# ML estimates for real and hypothetical materials (not first-principles results)

Compound  Theory  Remark  Ideal work of separation [J m⁻²]
rhenium trioxide-type ReO3(110)–Cr(110) interface  ML-r²SCAN+rVV10  this method failed a lab check  3.03
Ba(110) on Ti-ended Ti2AlC(0001) (211 MAX structure)  ML-r²SCAN+rVV10  this method failed a lab check  1.86
Pb(001) on BeO(10−10) (wurtzite structure)  ML-r²SCAN+rVV10  this method failed a lab check  0.33
rock salt-type NaF(110)–Ni(001) interface  ML-r²SCAN+rVV10  this method failed a lab check  0.76
Mo-terminated A15-type Mo3Si(110)–Cr(110) interface  ML-r²SCAN+rVV10  this method failed a lab check  4.35
Rh(111) on TaN-ended Ta2N(10−11) (ε-Fe2N structure)  ML-r²SCAN+rVV10  this method failed a lab check  3.83
wurtzite-type ZnO(10−10)–Pd(111) interface  ML-r²SCAN+rVV10  this method failed a lab check  1.74
TiO2(110) (rutile type)–Pt(111) interface  ML-r²SCAN+rVV10  this method failed a lab check  0.93
GeO2(110) (rutile type)–Sn(100) interface  ML-r²SCAN+rVV10  this method failed a lab check  0.95
bismite-type Bi2O3(−101)–Au(001) interface  ML-r²SCAN+rVV10  this method failed a lab check  0.71
Ti-terminated Mn5Si3-type Ti5Si3(0001)–Os(0001) interface  ML-r²SCAN+rVV10  this method failed a lab check  4.56
C40-type NbSi2(11−21)–Al(001) interface  ML-r²SCAN+rVV10  this method failed a lab check  2.56
SnO2-terminated cubic perovskite-type BaSnO3(001)–Cu3Au(111) interface  ML-r²SCAN+rVV10  this method failed a lab check  1.48
Rh(111) on C-ended MoC(0001) (tungsten carbide structure)  ML-r²SCAN+rVV10  this method failed a lab check  6.02
SiO2(001) (α-cristobalite type)–Bi(0001) interface  ML-r²SCAN+rVV10  this method failed a lab check  0.75
In(101) on Mg-ended KMgF3(001) (cubic perovskite structure)  ML-r²SCAN+rVV10  this method failed a lab check  0.33